Neither calculated nor measured, every value below is a machine-learned model's estimate of what the named method would find. Some random noise has been added.

The ML-estimated r2SCAN meta-GGA data give the segregation energy for magnesium at a site normally held by Si placed at the SrGe (relaxed from COD 2311053)-on-Si (110) interface (remark: an idealized interface) as -2.64 eV.
The work of separation (relaxed, with the impurity staying on whichever surface gives the lower energy) obtained with ML-estimated r2SCAN+rVV10 for a film of Be (0001) on YB2 (10-11) (aluminium diboride type) with 0.61 ML of sulfur at the interface (remark: this method has passed no lab check, and failed one on pairs that react) is 2.7 J m⁻².
The ML-estimated HSE06 hybrid DFT association energy for neutral pair from neutral constituents (positive if bound) for a nearest-neighbor As_O–Cd_Cu pair in cuprite (copper(I) oxide) is about 1.7 eV.
The entry for TiN (001) on PtSi (111) (MnP type) with 7.5e14 sulfur atoms per square centimetre where the two meet (remark: this method has passed no lab check, and failed one on pairs that react) records the ML-estimated r2SCAN+rVV10 interfacial work of separation (both surfaces relaxed, impurity retained by the one that binds it more strongly) as 1.37 J m⁻².
The ML-estimated HSE06 hybrid DFT value of the interstitial-to-cluster binding energy for the carbon interstitial added to a vacancy with one B on neighbouring lattice sites in diamond cubic silicon (Fd-3m, no. 227) (remark: all defects neutral) is 5.45 eV.
The value we adopt for the ML-estimated HSE06 hybrid DFT E_bind (> 0 is attractive) for neutral defects of a defect pair of an aluminum vacancy defect and a fluorine interstitial defect in zinc-blende AlAs (F-43m, No. 216) is 1.51 eV.
The entry for the rhenium–vacancy complex (Re_In–V_In) in bixbyite indium oxide (No. 206) records the ML-estimated HSE06 hybrid DFT binding energy (energy released on pairing) for neutral defects as 3.4 eV.
Note on a substitutional magnesium atom at an interface site in the Hf5Si3 (Mn5Si3 type)/Ge (111) stack (remark: an idealized interface): segregation energy per dopant atom with ML-estimated r2SCAN meta-GGA is -2.3 eV.
We report the ML-estimated HSE06 hybrid DFT association energy for neutral pair from neutral constituents (> 0 is attractive) for the complex formed by the Ta interstitial and a Br atom occupying an O lattice site (Ta_{i}–Br_{O}) in cubic scandium(III) oxide (Ia-3) as -0.7 eV.
